Neural-network predictions for known or invented materials (not simulated directly)

When BaAg2Pd2 in I4/mmm is calculated with ML-DFT-r2SCAN (remark: probably metallic, and in good metals electrons carry most of the heat), the minimum lattice thermal conductivity is 0.475 W/(m K).
When Th3ZrNi4 in Pmm2 is calculated with ML-DFT-r2SCAN (remark: probably metallic, and in good metals electrons carry most of the heat), the minimum lattice thermal conductivity is 0.487 W/(m K).
When Cu2VO3(SbO4) in P2/m is calculated with ML-DFT-r2SCAN, the minimum lattice thermal conductivity is 1.11 W/(m K).
We ran ML-DFT-r2SCAN on intermetallic Y3Fe4Al4 in I-43m (remark: probably metallic, and in good metals electrons carry most of the heat) and found that its minimum lattice thermal conductivity is 0.88 W/(m K).